Machine-learning estimates, not calculations

α-quartz SiO2 [P3221], Hf_Si substitution beside copper in place of one silicon atom / ML-predicted HSE06 / complex binding energy with E_F at the valence band's top: 0.65 eV
GaAs [F-43m], vacancy-mediated Cl_As (V_As partner) carrying total charge -1, zinc-blende / surrogate r2SCAN / diffusion barrier: 2.8 eV
4H-SiC [P63mc], V_Si defect adjacent to P substituting for C / ML-estimated HSE06 / binding energy (positive if they attract) (P_C(+1) + v_Si(-1) → P_C–v_Si(0)): 2.44 eV
Ge [Fd-3m], diffusing K interstitials with charge +1, diamond-cubic / surrogate HSE06 / energy barrier for diffusion (excluding formation): 1.3 eV
rutile GeO2 [P42/mnm], Cu_i defect directly beside C occupying one O site / ML-predicted HSE06 / pair binding energy (C_O(+2) + Cu_i(+2) → C_O–Cu_i(+4)): -0.33 eV
m-HfO2, interstitial Be next to interstitial C / ML-estimated HSE06 (remark: shallow levels aren't counted) / +2/0 level, VBM-referenced: 2.74 eV
bixbyite In2O3, first-neighbour pair formed by one Te atom in place of a host O atom and the Si_In substitutional defect / ML-HSE06 / neutral binding energy: 0.92 eV
wurtzite BeO, Cd on Be's site next to Cu on Be's site / ML-estimated HSE06 (remark: shallow levels aren't counted) / transition level above valence band (+1/0): 1.3 eV